Output of a DFT surrogate for materials that may not exist (not calculations).

With ML-r2SCAN+U, we obtain for BaMgV3O2F9 in I4mm, no. 107 (T = 300 K) an isotope-pure lattice thermal conductivity (LTC) of 2.72 W m⁻¹ K⁻¹.
Calculations on NiRhGa in P-6m2 with ML-DFT-r2SCAN yield a bulk modulus K of 204 GPa.
With ML-DD-RSH-CAM with spin-orbit coupling, we obtain for the lanthanum magnesium zinc phosphide LaMg2ZnP3 in P6_3/mmc, no. 194 an estimated VBM–CBM gap of 1.29 eV.
With ML-r2SCAN+rVV10, we obtain for La5Y10P3C9 in Pmn2_1, no. 31 an ωp of 0.64 eV.